At the ML-r2SCAN meta-GGA level, a (110)-oriented tetragonal Ca5Zn4Ge surface [No. 123] shows a work function of 3.1 eV.
At the ML-r2SCAN meta-GGA level, a (010)-oriented orthorhombic Sc5Ni2Al3 surface [No. 63] shows a work function of 3.3 eV.
At the ML-r2SCAN meta-GGA level, a (010)-oriented orthorhombic LaNiInH2 surface [No. 38] shows a work function of 3.4 eV.
At the ML-r2SCAN meta-GGA level, a (0001)-oriented trigonal Ti2Ga3Cu surface [No. 164] shows a work function of 4.2 eV.